Surrogate-model predictions

cubic AlAs(110)/tetragonal AgGaTe$_{2}$(101) junction | ML-r2SCAN+rVV10 | work of separation per unit area: 0.66 J/m^2
hexagonal Sr(0001)/tetragonal Fe$_{2}$B(001) junction | ML-r2SCAN+rVV10 | work of separation per unit area: 2.43 J/m^2
Li$_{3}$PO$_{4}$(010)–Nb(110) interface | ML-r2SCAN+rVV10 (remark: this method failed a lab check: a work of adhesion's change between two substrates) | interface separation energy: 0.74 J/m^2
hexagonal PtSb(10$\bar{1}$1)/SiC(100) (F$\bar{4}$3m) junction | ML-r2SCAN+rVV10 (remark: this method failed a lab check: work of separation) | work of separation per unit area: 3.89 J/m^2
C2/m CoGe(001) on I4/mmm TiAl3(001) | ML-r2SCAN+rVV10 | work of separation per unit area: 4.32 J/m^2
orthorhombic Cu$_{3}$Al(100)/triclinic Te$_{3}$SeO$_{8}$(001) junction | ML-r2SCAN+rVV10 (remark: this method failed a lab check: work of separation) | work of separation per unit area: 0.6 J/m^2
tetragonal PbTiO$_{3}$(100)/orthorhombic KNbO$_{3}$(100) junction | ML-r2SCAN+rVV10 | work of separation per unit area: 1.09 J/m^2
cubic Ti$_{3}$AlN(110)/cubic LaZn(110) junction | ML-r2SCAN+rVV10 | work of separation per unit area: 2.71 J/m^2